Estimated by a model fitted to DFT

formula & space group & case & functional & reaction energy gain for Lu_Hf(-1) + O_i(0) → Lu_Hf–O_i(-1) [eV] \\
\hline
monoclinic HfO2 & P21/c & Lu occupying one Hf site paired with the O_i defect at nearest-neighbour distance & surrogate HSE06 & 0.3 \\